Properties predicted by machine learning for possibly hypothetical materials (not calculations):

crystal  theory  interface energy E_int [J/m^2]
InAs (110) contacted by Pt2Si  ML-r²SCAN  0.84